Estimates, from a fitted model

# ML-estimated highest phonon frequency [cm⁻¹]
BiFe2S2: 386
LiMg0.45Mn0.005Al0.05Co0.495O2: 721
GdFe3(LaO3)4: 671
Bi2B5F21: 1029
YCrS4: 451
DyCrS4: 441
Tb2Sn4N6C: 1251
Hf0.86Zr0.14SiO4: 1024